Machine-learning estimates, not calculations

{"compound": "Co₂AlSi₂(112̄0) on SnO₂(100)", "method": "estimated r2SCAN+rVV10", "remark": "this method failed a lab check: work of separation", "W_sep [J/m^2]": 2.29}
{"compound": "Ta₆S(100) on Mo(110)", "method": "estimated r2SCAN+rVV10", "W_sep [J/m^2]": 4.53}